{"formula": "R3m BaTiO3(11-20) on P63/mmc CuScO2(11-22)", "xc": "ML-r2SCAN+rVV10 with HSE06 band edges", "valence band discontinuity ΔEv (positive if higher in the film) [eV]": -2.2}
{"formula": "SnS₂(0001) [P3̄m1] with an AgInSe₂(110) [I4̄2d] overlayer", "xc": "ML-r2SCAN+rVV10 with HSE06 band edges", "valence band discontinuity ΔEv (positive if higher in the film) [eV]": 1.4}
{"formula": "P-3m1 MgAl2C2(0001) on P42/mnm SnO2(110)", "xc": "ML-r2SCAN+rVV10 with HSE06 band edges", "valence band discontinuity ΔEv (positive if higher in the film) [eV]": 3.1}
{"formula": "Pm-3m CsCl(110) on R-3m CuGaO2(11-20)", "xc": "ML-r2SCAN+rVV10 with HSE06 band edges", "valence band discontinuity ΔEv (positive if higher in the film) [eV]": -2.4}
{"formula": "ZrO₂(101) [P4₂/nmc] with an YVO₄(100) [I4₁/amd] overlayer", "xc": "ML-r2SCAN+rVV10 with HSE06 band edges", "valence band discontinuity ΔEv (positive if higher in the film) [eV]": -0.3}
{"formula": "GdNbO₄(010) [C2/c] with a LuPO₄(110) [I4₁/amd] overlayer", "xc": "ML-r2SCAN+rVV10 with HSE06 band edges", "remark": "4f levels left out", "valence band discontinuity ΔEv (positive if higher in the film) [eV]": -0.3}
{"formula": "NdOCl(001) [P4/nmm] with a K₃Sb(0001) [P6₃/mmc] overlayer", "xc": "ML-r2SCAN+rVV10 with HSE06 band edges", "remark": "4f levels left out", "valence band discontinuity ΔEv (positive if higher in the film) [eV]": 5.2}
{"formula": "AlF₃(011̄2) [R3̄c] with a K₂SnCl₆(100) [Fm3̄m] overlayer", "xc": "ML-r2SCAN+rVV10 with HSE06 band edges", "valence band discontinuity ΔEv (positive if higher in the film) [eV]": 5.5}